Machine-learning estimates, not calculations

Calculations on Be on In's site next to interstitial H in CuAu-I ordered InGaAs2 (space group P-4m2) (an ordered alloy) with surrogate HSE06 yield a binding energy (positive if they attract) (Fermi level at mid-gap) of 0.75 eV.

With estimated HSE06, we obtain for Mg on B's site next to Nb on B's site in cubic BAs (space group F-43m) a binding energy (positive if they attract) (Mg_B(-1) + Nb_B(+1) → Mg_B–Nb_B(0)) of 0.51 eV.

With estimated HSE06, we obtain for substitutional selenium on the oxygen site next to substitutional selenium on the oxygen site (SeO–SeO) in monoclinic gallium oxide a binding energy (positive if they attract) (Se_O(+2) + Se_O(+3) → Se_O–Se_O(+5)) of -0.53 eV.

With ML-predicted HSE06, we obtain for a substitutional boron impurity next to a substitutional silver impurity (BSi–AgSi) in silicon a binding energy (positive if they attract) (Ag_Si(+1) + B_Si(-1) → Ag_Si–B_Si(0)) of 0.64 eV.

Calculations on substitutional nitrogen on the oxygen site next to substitutional molybdenum on the tin site (NO–MoSn) in alpha-tin monoxide (space group P4/nmm) with estimated HSE06 yield a binding energy (positive if they attract) (Mo_Sn(+2) + N_O(-1) → Mo_Sn–N_O(+1)) of 0.83 eV.

With ML-estimated HSE06, we obtain for substitutional rhenium on the tungsten site next to substitutional copper on the tungsten site (ReW–CuW) in 2H-tungsten diselenide a binding energy (positive if they attract) (Cu_W(-1) + Re_W(+1) → Cu_W–Re_W(0)) of 0.61 eV.

Calculations on fluorine at an interstitial site next to the indium vacancy (F$_{i}$–V$_{In}$) in indium phosphide with estimated HSE06 yield a binding energy (positive if they attract) (v_In(-1) + F_i(-1) → v_In–F_i(-2)) of 0.9 eV.

Calculations on lithium at an interstitial site next to beryllium at an interstitial site (Li$_{i}$–Be$_{i}$) in monoclinic hafnium oxide with ML-HSE06 yield a binding energy (positive if they attract) (Be_i(+2) + Li_i(+1) → Be_i–Li_i(+3)) of -0.27 eV.

Calculations on a vacancy of C next to interstitial Mn in 4H-SiC (space group P63mc) with ML-predicted HSE06 yield a binding energy (positive if they attract) (between neutral defects) of 3.48 eV.

With ML-predicted HSE06, we obtain for sodium at an interstitial site next to substitutional silicon on the oxygen site (Na$_{i}$–Si$_{O}$) in monoclinic zirconia a binding energy (positive if they attract) (Fermi level at the conduction band's bottom) of 0.57 eV.

With ML-estimated HSE06, we obtain for fluorine at an interstitial site next to substitutional carbon on the lanthanum site (F$_{i}$–C$_{La}$) in hexagonal lanthanum oxide (space group P$\bar{3}$m1) a binding energy (positive if they attract) (C_La(+2) + F_i(0) → C_La–F_i(+2)) of 0.86 eV.

With estimated HSE06, we obtain for substitutional gallium on the aluminum site next to substitutional iron on the aluminum site (GaAl–FeAl) in aluminum nitride a binding energy (positive if they attract) (between neutral defects) of -0.02 eV.

With ML-predicted HSE06, we obtain for substitutional strontium on the silicon site next to substitutional aluminum on the hafnium site (SrSi–AlHf) in zircon-type hafnium silicate a binding energy (positive if they attract) (Al_Hf(-1) + Sr_Si(-2) → Al_Hf–Sr_Si(-3)) of 0.01 eV.

With ML-HSE06, we obtain for substitutional germanium on the indium site next to substitutional beryllium on the indium site (GeIn–BeIn) in c-indium oxide a binding energy (positive if they attract) (between neutral defects) of 1.9 eV.

Calculations on chlorine at an interstitial site next to substitutional copper on the yttrium site (Cl$_{i}$–Cu$_{Y}$) in cubic yttrium oxide (space group Ia$\bar{3}$) with ML-HSE06 yield a binding energy (positive if they attract) (Cu_Y(-1) + Cl_i(+1) → Cu_Y–Cl_i(0)) of 1.74 eV.

With surrogate HSE06, we obtain for substitutional sulfur on the nitrogen site next to substitutional boron on the silicon site (SN–BSi) in beta-silicon nitride a binding energy (positive if they attract) (between neutral defects) of 5.66 eV.